# Surrogate-model predictions for materials that may not exist

monolayer WSSe (Se side down) contacted by Pd(100) by ML-r²SCAN+rVV10 => unrelaxed work of separation W_sep 1.3 J/m^2
monolayer GaSe contacted by TiN(110) by ML-r²SCAN+rVV10 => unrelaxed work of separation W_sep 1.6 J/m^2
monolayer α-In2Se3 (octahedral In down) contacted by TaS2 by ML-r²SCAN+rVV10 => unrelaxed work of separation W_sep 0.3 J/m^2
monolayer Bi2Se3 contacted by Ir(111) by ML-r²SCAN+rVV10 => unrelaxed work of separation W_sep 1.3 J/m^2
monolayer HfS2 contacted by Os(0001) by ML-r²SCAN+rVV10 => unrelaxed work of separation W_sep 1.4 J/m^2
monolayer MoSi2N4 on AuIn2(111) by ML-r²SCAN+rVV10 => unrelaxed work of separation W_sep 0.3 J/m^2
monolayer Bi2Se3 contacted by Co(0001) by ML-r²SCAN+rVV10 => unrelaxed work of separation W_sep 1.9 J/m^2
monolayer MoSe2 contacted by 1T-TaS2 by ML-r²SCAN+rVV10 => unrelaxed work of separation W_sep 0.3 J/m^2
monolayer PtSe2 contacted by Pt3Sn(111) by ML-r²SCAN+rVV10 => unrelaxed work of separation W_sep 1.2 J/m^2
monolayer BiOI contacted by Zn(0001) by ML-r²SCAN+rVV10 => unrelaxed work of separation W_sep 0.3 J/m^2
monolayer Sb2Te3 contacted by NiAl(110) by ML-r²SCAN+rVV10 => unrelaxed work of separation W_sep 1.0 J/m^2
monolayer WSi2N4 on In(001) by ML-r²SCAN+rVV10 => unrelaxed work of separation W_sep 0.3 J/m^2
monolayer SnSe2 contacted by HfTe2 by ML-r²SCAN+rVV10 => unrelaxed work of separation W_sep 0.2 J/m^2
monolayer GaS contacted by Fe(110) by ML-r²SCAN+rVV10 => unrelaxed work of separation W_sep 1.1 J/m^2
monolayer SnSe contacted by Cu(110) by ML-r²SCAN+rVV10 => unrelaxed work of separation W_sep 1.6 J/m^2
monolayer WSSe (S side down) on NiTe2 by ML-r²SCAN+rVV10 => unrelaxed work of separation W_sep 0.3 J/m^2
monolayer HfSe2 contacted by Ni(111) by ML-r²SCAN+rVV10 => unrelaxed work of separation W_sep 1.1 J/m^2
monolayer Sb2Te3 on Ca2N by ML-r²SCAN+rVV10 => unrelaxed work of separation W_sep 2.0 J/m^2
monolayer PbI2 contacted by Cu(100) by ML-r²SCAN+rVV10 => unrelaxed work of separation W_sep 0.5 J/m^2
monolayer PtS2 contacted by ZrSiTe by ML-r²SCAN+rVV10 => unrelaxed work of separation W_sep 0.3 J/m^2
monolayer SnSe2 on Nb(110) by ML-r²SCAN+rVV10 => unrelaxed work of separation W_sep 6.9 J/m^2
monolayer MoSSe (Se side down) contacted by Ti(10-10) by ML-r²SCAN+rVV10 => unrelaxed work of separation W_sep 2.8 J/m^2
monolayer InSe contacted by Ni(111) by ML-r²SCAN+rVV10 => unrelaxed work of separation W_sep 1.0 J/m^2
monolayer ZrNCl contacted by ZrTe2 by ML-r²SCAN+rVV10 => unrelaxed work of separation W_sep 0.2 J/m^2